Estimated by a model fitted to DFT

## Ga(010)/MoN(0001) (δ-MoN structure)
ML-estimated r²SCAN+rVV10 results
remark: this method has passed no lab check, and failed one on pairs that react
work of separation W_sep: 2.15 J/m^2

## hexagonal Co(0001) grown on tetragonal CrO2(100)
ML-estimated r²SCAN+rVV10 results
work of separation W_sep: 1.97 J/m^2

## cubic Fe(110) grown on hexagonal Hf5Ge3(10-11)
ML-estimated r²SCAN+rVV10 results
work of separation W_sep: 3.75 J/m^2

## hexagonal CoSn(20-21) grown on rhombohedral HgIn(10-14)
ML-estimated r²SCAN+rVV10 results
work of separation W_sep: 1.77 J/m^2

## Pb(001) on SnO2(110) (rutile structure)
ML-estimated r²SCAN+rVV10 results
remark: this method failed a lab check: a work of adhesion's change between two substrates
work of separation W_sep: 0.98 J/m^2

## tetragonal Ta2Se(001) grown on tetragonal SnO2(110)
ML-estimated r²SCAN+rVV10 results
remark: this method failed a lab check: work of separation
work of separation W_sep: 0.64 J/m^2

## Fm-3m Cu(100) on P213 RuGe(100)
ML-estimated r²SCAN+rVV10 results
remark: this method failed a lab check: work of separation
work of separation W_sep: 3.13 J/m^2

## cubic HfRu(111) grown on cubic AlP(111)A
ML-estimated r²SCAN+rVV10 results
remark: this method failed a lab check: work of separation
work of separation W_sep: 3.6 J/m^2

## tetragonal CuAu(101) grown on hexagonal LaBr3(11-20)
ML-estimated r²SCAN+rVV10 results
remark: this method failed a lab check: work of separation
work of separation W_sep: 0.44 J/m^2

## cubic PrMg2(111) grown on hexagonal AlB2(10-12)
ML-estimated r²SCAN+rVV10 results
work of separation W_sep: 2.99 J/m^2

## P4/nmm PrSF(001) on Pnma CaSnO3(010)
ML-estimated r²SCAN+rVV10 results
work of separation W_sep: 1.43 J/m^2

## Fd-3m LuRh2(111) on Fm-3m Ca(111)
ML-estimated r²SCAN+rVV10 results
work of separation W_sep: 2.83 J/m^2

## cubic NdMg2(100) grown on monoclinic Cu2SiS3(010)
ML-estimated r²SCAN+rVV10 results
remark: this method failed a lab check: work of separation
work of separation W_sep: 1.95 J/m^2

## hexagonal YCuO2(11-20) grown on tetragonal Ba2CaWO6(001)
ML-estimated r²SCAN+rVV10 results
work of separation W_sep: 1.61 J/m^2

## cubic ZrW2(100) grown on cubic Ni(100)
ML-estimated r²SCAN+rVV10 results
work of separation W_sep: 4.98 J/m^2

## tetragonal BaSe3(100) grown on InSe(0001) [P-6m2]
ML-estimated r²SCAN+rVV10 results
work of separation W_sep: 0.27 J/m^2

## cubic AlP(110) grown on cubic Mg2Si(110)
ML-estimated r²SCAN+rVV10 results
work of separation W_sep: 1.14 J/m^2

## Ni(001)/OsB2(110) (ruthenium diboride structure)
ML-estimated r²SCAN+rVV10 results
remark: this method has passed no lab check, and failed one on pairs that react
work of separation W_sep: 4.26 J/m^2

## Pm-3m NbRh3(110) on I4/mmm HfH2(112)
ML-estimated r²SCAN+rVV10 results
work of separation W_sep: 3.79 J/m^2

## Cmcm Y3Ge4(001) on Fm-3m Pt(111)
ML-estimated r²SCAN+rVV10 results
work of separation W_sep: 3.92 J/m^2

## cubic Al(100) grown on hexagonal WSe2(0001)
ML-estimated r²SCAN+rVV10 results
remark: this method failed a lab check: work of separation
work of separation W_sep: 0.36 J/m^2

## cubic Cr(100) grown on cubic InP(100)
ML-estimated r²SCAN+rVV10 results
remark: this method failed a lab check: work of separation
work of separation W_sep: 2.59 J/m^2

## Pnma NiSi(111) on R-3m Ti5Al2C3(0001)
ML-estimated r²SCAN+rVV10 results
work of separation W_sep: 4.42 J/m^2

## cubic La(100) grown on monoclinic MoO2(100)
ML-estimated r²SCAN+rVV10 results
work of separation W_sep: 3.01 J/m^2

## SiO2(001) [I-42d] grown on cubic MgIn2S4(100)
ML-estimated r²SCAN+rVV10 results
work of separation W_sep: 1.42 J/m^2

## hexagonal Hf2S(0001) grown on rhombohedral Ni3Se2(01-12)
ML-estimated r²SCAN+rVV10 results
work of separation W_sep: 3.44 J/m^2

## hexagonal NbSe2(0001) grown on trigonal SrMg2N2(10-11)
ML-estimated r²SCAN+rVV10 results
remark: this method failed a lab check: work of separation
work of separation W_sep: 0.83 J/m^2

## tetragonal Mo5Si3(110) grown on hexagonal NbAu2(10-10)
ML-estimated r²SCAN+rVV10 results
work of separation W_sep: 4.42 J/m^2

## Cmcm YGe(001) on I41/amd TbAsO4(110)
ML-estimated r²SCAN+rVV10 results
remark: this method failed a lab check: work of separation
work of separation W_sep: 1.16 J/m^2

## tetragonal Cu2CdGeSe4(001) grown on cubic BeTe(110)
ML-estimated r²SCAN+rVV10 results
work of separation W_sep: 0.29 J/m^2

## tetragonal TeO2(101) grown on tetragonal Na4OI2(001)
ML-estimated r²SCAN+rVV10 results
work of separation W_sep: 0.45 J/m^2

## trigonal La2O2S(0001) grown on orthorhombic Ag2BaSnS4(100)
ML-estimated r²SCAN+rVV10 results
work of separation W_sep: 0.52 J/m^2